Machine-learning estimates, not calculations

{"compound": "hexagonal MgB2(10-11) deposited on cubic ThGe(100)", "method": "estimated r2SCAN+rVV10", "interface separation energy [J m⁻²]": 1.95}
{"compound": "P42/mnm IrO2(101) on Pm-3m HfRu(110)", "method": "estimated r2SCAN+rVV10", "interface separation energy [J m⁻²]": 4.6}